* P6/mmm YSi2(10-11) on P-3m1 Rb2PtC2(11-20): ML-r2SCAN+rVV10 with HSE06 band edges (remark: this method failed a lab check) electron barrier height 0.6 eV
* ZrMo₂(111) (Fd3̄m) on a CaMg₂Sb₂(0001) (P3̄m1) substrate: ML-r2SCAN+rVV10 with HSE06 band edges (remark: this method failed a lab check) electron barrier height 0.4 eV